A fitted model's guesses for known or invented materials (not calculations)

Task: estimate the ML-r²SCAN result for Sr3Pt9B5 (space group Cmcm).
Answer: optical dielectric constant (imaginary part, 633 nm) 18.4

Q: What does ML-r²SCAN give for Mn5NbVFe5 (space group Fm-3m)?
A: The optical dielectric constant (imaginary part, 633 nm) is 25.2.

Task: estimate the ML-r²SCAN result for WFe5Cu2 (space group Pm).
Answer: optical dielectric constant (imaginary part, 633 nm) 26.9

Q: What does ML-r2SCAN+rVV10 give for Ba4RhIrTe2 (space group P2/m)?
A: The optical dielectric constant (imaginary part, 633 nm) is 9.1.

Task: estimate the ML-r²SCAN result for CaPd2Ir3 (space group P6/mmm).
Answer: optical dielectric constant (imaginary part, 633 nm) 26.8

Task: estimate the ML-r²SCAN result for Sc5Ni2Si (space group I4/mcm).
Answer: optical dielectric constant (imaginary part, 633 nm) 16.8

Task: estimate the ML-r²SCAN result for FeCo8B8W4 (space group I4/mmm).
Answer: optical dielectric constant (imaginary part, 633 nm) 28.0

Q: What does ML-r²SCAN give for SmPdAu (space group Pnma)?
A: The optical dielectric constant (imaginary part, 633 nm) is 14.7.

Q: What does ML-r²SCAN give for HfZrCuPu (space group F-43m)?
A: The optical dielectric constant (imaginary part, 633 nm) is 21.5.

Task: estimate the ML-r²SCAN result for HfTa3V6Si2 (space group P3m1).
Answer: optical dielectric constant (imaginary part, 633 nm) 26.8

Task: estimate the ML-r²SCAN result for Ca14Al6Zn11Pt3 (space group F-43m).
Answer: optical dielectric constant (imaginary part, 633 nm) 17.9

Q: What does ML-r²SCAN give for CrPd12Cu3 (space group Cc)?
A: The optical dielectric constant (imaginary part, 633 nm) is 19.2.

Task: estimate the ML-r²SCAN result for Hf8MoCo2 (space group C2/m).
Answer: optical dielectric constant (imaginary part, 633 nm) 23.1

Q: What does ML-r²SCAN give for Ga11Si6Ni5Rh6 (space group P4/mmm)?
A: The optical dielectric constant (imaginary part, 633 nm) is 17.8.

Q: What does ML-r²SCAN give for Au6Ni2Sn (space group Immm)?
A: The optical dielectric constant (imaginary part, 633 nm) is 18.2.

Q: What does ML-r2SCAN+rVV10 give for Tb5GeTe4 (space group I4/m)?
A: The optical dielectric constant (imaginary part, 633 nm) is 5.0.

Q: What does ML-r²SCAN give for MgZr2C (space group P63/mmc)?
A: The optical dielectric constant (imaginary part, 633 nm) is 11.8.

Task: estimate the ML-r²SCAN result for Mg3CuGa (space group P1).
Answer: optical dielectric constant (imaginary part, 633 nm) 24.6

Task: estimate the ML-r²SCAN result for Ce2NiRu3Si4 (space group Pnn2).
Answer: optical dielectric constant (imaginary part, 633 nm) 18.3

Task: estimate the ML-r²SCAN result for Zn3IrGa3 (space group C2/m).
Answer: optical dielectric constant (imaginary part, 633 nm) 24.7

Task: estimate the ML-r²SCAN result for Ga2Cu5Ag5Au12 (space group Cmmm).
Answer: optical dielectric constant (imaginary part, 633 nm) 7.4

Q: What does ML-r²SCAN give for SrCu8In4 (space group I4/mmm)?
A: The optical dielectric constant (imaginary part, 633 nm) is 16.4.

Task: estimate the ML-r²SCAN result for Nb3WRh4 (space group Pmmm).
Answer: optical dielectric constant (imaginary part, 633 nm) 35.8

Q: What does ML-r²SCAN give for Ta3NbV8 (space group P3m1)?
A: The optical dielectric constant (imaginary part, 633 nm) is 39.6.

Task: estimate the ML-r²SCAN result for Al4Cu3In16 (space group P4/mmm).
Answer: optical dielectric constant (imaginary part, 633 nm) 20.7

Q: What does ML-r²SCAN give for Mg3In2PdPt2 (space group Pnnn)?
A: The optical dielectric constant (imaginary part, 633 nm) is 11.0.

Q: What does ML-r²SCAN give for NiPd2Te2 (space group Ibam)?
A: The optical dielectric constant (imaginary part, 633 nm) is 17.4.

Task: estimate the ML-r²SCAN result for Ca2Ga3Cd (space group Cm).
Answer: optical dielectric constant (imaginary part, 633 nm) 29.6

Q: What does ML-r²SCAN give for Sr2Al3Sn (space group R-3m)?
A: The optical dielectric constant (imaginary part, 633 nm) is 16.8.

Task: estimate the ML-r²SCAN result for Sc3RhCuGa3Sn (space group P-6).
Answer: optical dielectric constant (imaginary part, 633 nm) 21.2

Task: estimate the ML-r²SCAN result for TaPd2Zn (space group P4/mmm).
Answer: optical dielectric constant (imaginary part, 633 nm) 18.4

Q: What does ML-r²SCAN give for Ni5Sn12Ir5 (space group P-62m)?
A: The optical dielectric constant (imaginary part, 633 nm) is 17.3.